{"compound": "CsRbSiTe3", "space_group": "P-1, #2", "method": "ML-r2SCAN+rVV10", "bulk modulus [GPa]": 12.4}
{"compound": "TiAlVNi2Ru2", "space_group": "Fm-3m, #225", "system": "neutral v_{V}, V-rich growth conditions", "method": "ML-r2SCAN", "formation energy [eV]": 1.87}
{"compound": "amorphous aluminum boron calcium oxide (B/(Al+B+Ca) = 0.16, Ca/(Al+B+Ca) = 0.03)", "method": "ML-r2SCAN+rVV10", "remark": "a learned potential made the glass", "density [g/cm³]": 2.99}
{"compound": "crystalline TaVN2 gate on a-Al2O3", "method": "ML-r2SCAN", "remark": "a learned potential made the glass; this method failed a lab check", "effective work function [eV]": 3.42}
{"compound": "TiPtSi", "space_group": "F-43m, #216", "method": "ML-r2SCAN, quasi-harmonic to first order", "mean linear thermal expansion at 300 K by r2SCAN [10⁻⁶/K]": 6.3}
{"compound": "KBePO4", "space_group": "Pna21, #33", "system": "N_{O}", "method": "ML-r2SCAN with HSE06 band edges", "remark": "further charges may be stable", "transition level above valence band (+1/0) [eV]": 1.10}
{"compound": "BeGe2As2", "space_group": "P42mc, #105", "system": "V_{As}", "method": "ML-r2SCAN+rVV10 with HSE06 band edges", "remark": "further charges may be stable", "transition level above valence band (+1/0) [eV]": 0.08}
{"compound": "W", "space_group": "Pm-3n, #223", "system": "dilute Nb solute", "method": "ML-r2SCAN", "heat of solution from its element [eV]": 0.05}